Machine-learning estimates, not calculations

Compound  Space group  Case  Functional  Remark  Result
cubic BAs (boron arsenide)  F-43m  Ta hopping between interstitial positions, zinc-blende, neutral  surrogate DFT (r2SCAN)  -  migration barrier 2.71 eV
cubic In2O3 (indium(III) oxide)  Ia-3  vacancy-assisted diffusion of substitutional C on O sites, bixbyite, neutral  ML-DFT (r2SCAN)  -  migration barrier 1.98 eV
4H-silicon carbide  -  Ti atom occupying a C lattice site adjacent to a P atom occupying a Si lattice site (Ti_C–P_Si)  estimated hybrid DFT (HSE06)  -  binding energy (positive if they attract) (between neutral defects) 1.51 eV
GaAs (gallium(III) arsenide)  -  O atom occupying an As lattice site adjacent to a Fe atom occupying a Ga lattice site (O_As–Fe_Ga)  estimated hybrid DFT (HSE06)  -  binding energy (positive if they attract) (Fe_Ga(-1) + O_As(-1) → Fe_Ga–O_As(-2)) 0.28 eV
GaN (gallium(III) nitride)  -  Ni at an interstitial site adjacent to an In atom occupying a Ga lattice site (Ni_i–In_Ga)  surrogate hybrid DFT (HSE06)  -  binding energy (positive if they attract) (between neutral defects) 0.11 eV
InP (indium(III) phosphide)  -  O at an interstitial site adjacent to a Ni atom occupying an In lattice site (O_i–Ni_In)  estimated hybrid DFT (HSE06)  -  binding energy (positive if they attract) (Ni_In(-1) + O_i(0) → Ni_In–O_i(-1)) 0.33 eV
Ge (germanium)  -  substitutional vanadium atom adjacent to a substitutional S atom  ML-estimated hybrid DFT (HSE06)  -  binding energy (positive if they attract) (between neutral defects) 1.63 eV
zinc-blende ZnS  F-43m  Sr atom occupying a Zn lattice site adjacent to a Li atom occupying a Zn lattice site (Sr_Zn–Li_Zn)  ML-estimated hybrid DFT (HSE06)  -  binding energy (positive if they attract) (Li_Zn(-1) + Sr_Zn(0) → Li_Zn–Sr_Zn(-1)) 0.07 eV
MgO (magnesia)  -  Mn atom occupying a Mg lattice site adjacent to a C atom occupying a Mg lattice site (Mn_Mg–C_Mg)  surrogate hybrid DFT (HSE06)  shallow levels aren't counted  transition level above valence band (+3/+2) 1.78 eV
theta-aluminum oxide  -  Ni at an interstitial site adjacent to an Y atom occupying an Al lattice site (Ni_i–Y_Al)  surrogate hybrid DFT (HSE06)  shallow levels aren't counted  transition level above valence band (+3/+2) 0.22 eV
monoclinic hafnia  -  Li atom occupying a Hf lattice site adjacent to an As atom occupying an O lattice site (Li_Hf–As_O)  ML-predicted hybrid DFT (HSE06)  -  binding energy (positive if they attract) (between neutral defects) 6.41 eV
Si (silicon)  -  substitutional Au atom adjacent to a substitutional Ag atom (Au_Si–Ag_Si)  surrogate hybrid DFT (HSE06)  -  binding energy (positive if they attract) (Ag_Si(0) + Au_Si(-1) → Ag_Si–Au_Si(-1)) 1.71 eV
alpha-quartz GeO2  P3121  Cu on Ge's site next to interstitial N  ML-estimated hybrid DFT (HSE06)  -  binding energy (positive if they attract) (Cu_Ge(-1) + N_i(+1) → Cu_Ge–N_i(0)) 2.74 eV
β-silicon nitride  -  Li at an interstitial site adjacent to a Mn atom occupying a Si lattice site (Li_i–Mn_Si)  surrogate hybrid DFT (HSE06)  shallow levels aren't counted  transition level above valence band (-1/-2) 5.63 eV
cassiterite (stannic oxide)  -  I atom occupying an O lattice site adjacent to an I atom occupying an O lattice site (I_O–I_O)  ML-hybrid DFT (HSE06)  -  binding energy (positive if they attract) (between neutral defects) -0.08 eV
monoclinic ZrO2  P21/c  Si on Zr's site next to interstitial N  surrogate hybrid DFT (HSE06)  -  binding energy (positive if they attract) (Si_Zr(0) + N_i(-2) → Si_Zr–N_i(-2)) 1.1 eV
cubic CoSi2 (cobalt disilicide)  Fm-3m  vacancy-assisted diffusion of substitutional Sn on Si sites, fluorite-type  ML-DFT (r2SCAN)  -  migration barrier 2.08 eV
cubic boron nitride  -  Li at an interstitial site adjacent to Cl at an interstitial site (Li_i–Cl_i)  ML-predicted hybrid DFT (HSE06)  -  binding energy (positive if they attract) (Fermi level at mid-gap) 0.06 eV
beta-gallium(III) oxide  C2/m  Ga interstitial adjacent to a Li atom occupying a Ga lattice site (Ga_i–Li_Ga)  ML-estimated hybrid DFT (HSE06)  -  binding energy (positive if they attract) (between neutral defects) 8.34 eV
rutile titania  P42/mnm  Hf atom occupying a Ti lattice site adjacent to a Hf atom occupying a Ti lattice site (Hf_Ti–Hf_Ti)  surrogate hybrid DFT (HSE06)  -  binding energy (positive if they attract) (between neutral defects) -0.07 eV
Au (gold)  -  vacancy-assisted diffusion of substitutional Pd on Au sites  ML-estimated DFT (r2SCAN)  -  migration barrier 0.88 eV
HfSiO4  I41/amd  Zn on Si's site next to interstitial Fe  ML-hybrid DFT (HSE06)  shallow levels aren't counted  transition level above valence band (+1/0) 2.32 eV
ZrSiO4  I41/amd  Ga migration by the interstitial mechanism, zircon-type, charge -1  ML-predicted hybrid DFT (HSE06)  -  migration barrier 0.48 eV
ZnSe (zinc(II) selenide)  -  Zn vacancy defect adjacent to a Si atom occupying a Se lattice site (Vac_Zn–Si_Se)  estimated hybrid DFT (HSE06)  shallow levels aren't counted  transition level above valence band (+3/+2) 0.18 eV
AlN (aluminum nitride)  -  Y atom occupying an Al lattice site adjacent to a Na atom occupying an Al lattice site (Y_Al–Na_Al)  estimated hybrid DFT (HSE06)  shallow levels aren't counted  transition level above valence band (0/-1) 1.28 eV
zinc-blende SiGe  F-43m  Pd on Si's site next to interstitial F, an ordered alloy  estimated hybrid DFT (HSE06)  shallow levels aren't counted  transition level above valence band (0/-1) 0.48 eV
monoclinic HfZrO4 (HZO)  Pc  Hf vacancy defect adjacent to a Te atom occupying an O lattice site (Vac_Hf–Te_O), chemically ordered alloy  ML-hybrid DFT (HSE06)  shallow levels aren't counted  transition level above valence band (0/-2) 2.71 eV
α-quartz silicon dioxide  P3221  F at an interstitial site adjacent to a S atom occupying an O lattice site (F_i–S_O)  ML-estimated hybrid DFT (HSE06)  -  binding energy (positive if they attract) (Fermi level at the valence band's top) 2.83 eV
zinc-blende CdTe  F-43m  Re on Cd's site next to Sn on Cd's site  ML-hybrid DFT (HSE06)  shallow levels aren't counted  transition level above valence band (+3/+1) 0.59 eV
ZnO (zinc(II) oxide)  -  He hopping between interstitial positions, +2 charge state  estimated hybrid DFT (HSE06)  -  migration barrier 1.06 eV
wurtzite BeO  P63mc  Ba on Be's site next to Fe on Be's site  estimated hybrid DFT (HSE06)  -  binding energy (positive if they attract) (Ba_Be(0) + Fe_Be(-2) → Ba_Be–Fe_Be(-2)) 0.69 eV
GaP (gallium(III) phosphide)  -  Te atom occupying a P lattice site adjacent to a Sn atom occupying a Ga lattice site (Te_P–Sn_Ga)  estimated hybrid DFT (HSE06)  shallow levels aren't counted  transition level above valence band (+2/0) 2.06 eV